ML estimates for materials that may not exist (not first-principles results)

AgCd2GaTe4 (No. 121), V(Ga), growth conditions most conducive to defect formation
functional: ML-r²SCAN+rVV10 with HSE06 band edges
remark: further charges may be stable
formation energy ΔEf with the Fermi level at the center of the bandgap: 1.73 eV

P63/mmc MnTe(11-20) on P213 RuSi(100)
functional: ML-r²SCAN+rVV10 with HSE06 band edges
valence band lineup (MnTe measured from RuSi): 0.00 eV

Fm-3m NaCl(100) on F-43m ScAuSn(100), fit 2
functional: ML-r²SCAN+rVV10 with HSE06 band edges
valence band lineup (NaCl measured from ScAuSn): -5.28 eV

Rb3NiO3 (P-1)
functional: ML-r²SCAN+U
heat of formation: -1.27 eV per atom

Ba4Fe2AuO9 (No. 15)
functional: ML-r2SCAN
bulk elastic modulus: 94 GPa

Cu2HgIn2S5 (No. 8), H(i)
functional: ML-HSE06
remark: further charges may be stable
charge-state transition level (+/0) referenced to the VBM: 0.73 eV

amorphous As46In7Sb47
functional: ML-r2SCAN
remark: a learned potential made the glass
low-frequency dielectric constant: 31.4

La4GeSb (No. 11)
functional: ML-r2SCAN
predicted energy gap: 0.00 eV

amorphous C49Fe16H24N11 (mass density 2.918 g cm⁻³)
functional: ML-r2SCAN
remark: a learned potential made the glass
low-frequency dielectric constant: 10.6

monolayer MoSSe (Se side down) on Nb2CS2
functional: ML-r²SCAN+rVV10
unrelaxed work of separation W_sep: 0.36 J m-2

Mg9Cd3Hg4S16 (No. 215), S(Cd), growth conditions most conducive to defect formation
functional: ML-r²SCAN+rVV10 with HSE06 band edges
remark: further charges may be stable
formation energy ΔEf with the Fermi level at the center of the bandgap: 2.05 eV

YVO4(110) (zircon type) covered by RuAl(110)
functional: ML-r²SCAN+rVV10 with HSE06 band edges
electron Schottky barrier: 0.40 eV